# A fitted model's guesses for known or invented materials

Q: What does ML-r²SCAN give for RhCrSrGe$_2$ (I$\bar{4}$m2)?
A: The longitudinal elastic wave velocity (v$_l$) is 4.67 km s⁻¹.